Estimates for ideal, clean interfaces

R-3c LaCuO3(01-12) on P63/mmc NiSb(10-11) by ML-r2SCAN+rVV10 -> work of separation 2.59 J m-2
rhombohedral nickel(II) sulfide (11-20) with a C15 MgCu2(110) overlayer by ML-r2SCAN+rVV10 -> work of separation 2.06 J m-2
cubic strontium titanate (100) with a tetragonal VNi3(101) overlayer by ML-r2SCAN+rVV10 (remark: this method failed a lab check: work of separation) -> work of separation 3.11 J m-2
lead(111)–rhombohedral perovskite-structured lanthanum aluminate (10−14) interface by ML-r2SCAN+rVV10 (remark: this method failed a lab check: a work of adhesion's change between two substrates) -> work of separation 0.5 J m-2
β-Mo2N(001) with a cubic MgAg(100) overlayer by ML-r2SCAN+rVV10 -> work of separation 2.17 J m-2
monoclinic dicopper tin trisulfide (010) with a C15 LuIr2(110) overlayer by ML-r2SCAN+rVV10 (remark: this method failed a lab check: work of separation) -> work of separation 2.96 J m-2
zircon-type yttrium orthovanadate (100) with a cubic niobium-germanium(111) overlayer by ML-r2SCAN+rVV10 (remark: this method failed a lab check: work of separation) -> work of separation 1.82 J m-2
Pnma ZrPtGe(001) on C2/c Y2SiO5(11-1) by ML-r2SCAN+rVV10 (remark: this method failed a lab check: work of separation) -> work of separation 1.21 J m-2
tetragonal SrTiN2(001) with a cubic zinc sulfide (100) overlayer by ML-r2SCAN+rVV10 -> work of separation 1.29 J m-2
orthorhombic Ag3Sn(001) with a tetragonal tin(101) overlayer by ML-r2SCAN+rVV10 -> work of separation 1.21 J m-2
cubic silicon(110) with a hexagonal beryllium(0001) overlayer by ML-r2SCAN+rVV10 (remark: this method failed a lab check: work of separation) -> work of separation 2.32 J m-2
rock-salt magnesium oxide (100) with a cubic iridium(110) overlayer by ML-r2SCAN+rVV10 (remark: this method failed a lab check: work of separation) -> work of separation 1.2 J m-2
monoclinic zinc pyrovanadate (021) with a tetragonal dititanium nitride (111) overlayer by ML-r2SCAN+rVV10 (remark: this method failed a lab check: work of separation) -> work of separation 3.56 J m-2
P6/mmm LaGa2(0001) on P63/mmc Pm(0001) by ML-r2SCAN+rVV10 -> work of separation 2.59 J m-2
tetragonal AgLaOS(001) with a trigonal SrZn2As2(10-11) overlayer by ML-r2SCAN+rVV10 -> work of separation 1.34 J m-2
oP10-CrB4(100) with a tetragonal iron palladium (101) overlayer by ML-r2SCAN+rVV10 -> work of separation 4.09 J m-2